Estimates, from a fitted model

Columns: ML-estimated bulk modulus [GPa]; ML-estimated thermal conductivity [W/(m K)]
Au4Ge19K4 is 49.6 9
Ba3Br2CdCe3O13 is 78 1.5
BaCs2O2 is 27.7 1.0
Pr0.1Zr0.9 is 78 11
NOs3 is 378 35
Cl3CoNa is 21.6 1.3
F3Rb is 16.5 1.0
Al2Co3Ge3O12 is 185 4.4
AgH [P63mc] is 54 3.2
Fe0.96Ni0.04 is 155 64
Ni0.2Pd0.8 is 187 78
NbAlB is 193 39
AlNPZr3 is 158 8
ordered Ge0.5Sn0.5S2 is 19.3 2.5
CsF3Zn is 43.3 2.0
BaCuNa2S7Si2 is 34.6 0.69
RbAlGe is 29.7 3.3
Bi2O5Zr is 83 1.6
Ho2AlI3O12 is 65 1.1
GdO6Sr2Ti is 142 2.8
Fe2.5024Ni0.2176Al0.16O4 is 198 7.7
Ni4Sn1.58Sb10.42 is 85 20
CoGa2NO6 is 89 2.7
Al2Rh5Tb is 181 23
Li2NiTiO4 is 131 3.9
Fe0.35Pt0.65 is 240 55
NaNiAsO4·H2O is 61 2.6
N2Ni is 208 32
Er2NiO5 is 157 3.0
CO4Pb is 58 4.3
As5Ni8Tb is 150 4.8
Ir2N is 340 44